Estimates, from a fitted model

# ML-estimated heat of formation [eV/atom]; ML-estimated thermal conductivity λ [W/mK]; ML-estimated compression modulus [GPa]
PtBi2F8: -2.03 0.78 55
Sc3CF10: -3.68 3.4 53
Mn7GeO12: -2.03 4.2 174
Cr7N3: -0.42 10 262
Hf2Rb5HF14: -3.46 0.9 24.9
Br26K6S2Ti3W2: -1.29 0.47 11.2
BiO0.46Se0.54I: -0.65 0.65 29.7
PbS2 (lead(IV) sulfide): -0.36 1.5 56
Pb3Mg5: -0.14 4.9 38.2
BaI2H4O2: -1.40 1.0 19.6
In11Eu28: -0.45 1.1 22.4
KAs2: -0.41 1.2 18.2
HgFe2O4: -1.34 4.4 150
FeI3: -0.30 1.1 12.8
TbK3Ge3H2O10: -2.18 1.4 51
Al50C2: -0.04 90 79